Crystal, Symmetry, Method, Elastic modulus c12 [GPa]
Sr₃Ga₂Sn₂, Immm, ML-r2SCAN meta-GGA, 16
YRu₄P₃, P4/mmm, ML-r2SCAN meta-GGA, 166
Mg₂CoPd, Cmcm, ML-r2SCAN meta-GGA, 57
Ba₂Ca₂Zn₃Si₅, P6̄m2, ML-r2SCAN meta-GGA, 37
SrCr6Al8, Immm, ML-r2SCAN meta-GGA, 34
CuCrAsO₆, P4₂nm, ML-r2SCAN+U, 204
Ni₂InBi₃, Cmcm, ML-r2SCAN meta-GGA, 46
GdCo25B6Pd3, P21/m, ML-r2SCAN meta-GGA, 153
Hf₆CO, C2/m, ML-r2SCAN meta-GGA, 89
LaSrCd3, C2/m, ML-r2SCAN meta-GGA, 28
Ba₆Zn₉In₃Sn₁₀Ge₂₀, P4̄m2, ML-r2SCAN meta-GGA, 38
Bi2CaTaO6, P21/c, ML-r2SCAN meta-GGA, 88
Cu₂Ge₆P₃Pt, Fm3̄m, ML-r2SCAN meta-GGA, 72
Y₂ScNi₃F₁₈, P1, ML-r2SCAN meta-GGA, 18
Na₃MoO₄I, P4/nmm, ML-r2SCAN meta-GGA, 18
RaP₃O₉, Cc, ML-r2SCAN meta-GGA, 24
Zn₃Au₂Sn, P4/mmm, ML-r2SCAN meta-GGA, 86
La₂Cr₂C₃, C2/m, ML-r2SCAN meta-GGA, 83
AgIrTe₂, R3̄m, ML-r2SCAN+rVV10, 46
ZnVSe₂, R3̄m, ML-r2SCAN+rVV10, 40
Ba₄Ca₂Sn₉Te₂₄, R3̄m, ML-r2SCAN+rVV10, 22
MgRhZn₂, P4₂/mmc, ML-r2SCAN meta-GGA, 94
Ca₂MnCo₂Si₃O₁₂(OH), P2₁/m, ML-r2SCAN+U, 81
CaGdO₂, R3̄m, ML-r2SCAN meta-GGA, 69